Estimates from a network trained on simulations for materials that may not exist (not simulated directly):

With ML-DFT-r2SCAN, we obtain for Cu2SiON2 (Pmc2_1) a crystal binding energy relative to isolated atoms of 4.8 eV/atom. With ML-DFT-r2SCAN, we obtain for Sc3PdCu4 (P4/mmm) a crystal binding energy relative to isolated atoms of 4.3 eV/atom. Calculations on Al3AsS3 (Cm) with ML-r²SCAN+rVV10 yield a crystal binding energy relative to isolated atoms of 4.4 eV/atom. Calculations on Zn8Cd7CrAs8S8 (P1) with ML-r²SCAN+rVV10 yield a crystal binding energy relative to isolated atoms of 2.8 eV/atom.